ML estimates for real and hypothetical materials (not simulated directly):

Hf5Cu2Ni7As3P in P3m1 by ML-r2SCAN+rVV10 → ε_2^inter(5 eV) 10.2
ordered YZn2.5Mg0.5 in Cmcm by ML-r2SCAN → ε_2^inter(5 eV) 6.87
TiNb3C4 in R-3m by ML-r2SCAN → ε_2^inter(5 eV) 13.3
Mg6Ga5Sn in Cmmm by ML-r2SCAN → ε_2^inter(5 eV) 2.06
YLaAs in I4/mmm by ML-r2SCAN → ε_2^inter(5 eV) 9.0
LaZnAu in Immm by ML-r2SCAN → ε_2^inter(5 eV) 7.12
La2CuZn2 in C2/m by ML-r2SCAN → ε_2^inter(5 eV) 5.84
Ca2Ni3IrGe4 in I4/mmm by ML-r2SCAN → ε_2^inter(5 eV) 7.24
Au2Zn7 in Cmcm by ML-r2SCAN → ε_2^inter(5 eV) 3.03
BiInSbO6 in P-31c by ML-r2SCAN → ε_2^inter(5 eV) 2.21
Pd8AlTe2 in C2/m by ML-r2SCAN → ε_2^inter(5 eV) 5.83
Y7Zn7In6Ga35Rh5 in P4/mmm by ML-r2SCAN → ε_2^inter(5 eV) 6.83